Estimated by a model fitted to DFT

{"formula": "Pnma MoGe2(001) on C2/m Sc2Si2O7(010)", "xc": "surrogate r2SCAN+rVV10", "remark": "this method failed a lab check: work of separation", "ideal work of separation [J m-2]": 1.32}
{"formula": "PbZrO3(001) [Pbam]/OsP2(101) [Pnnm] stack", "xc": "surrogate r2SCAN+rVV10", "ideal work of separation [J m-2]": 1.47}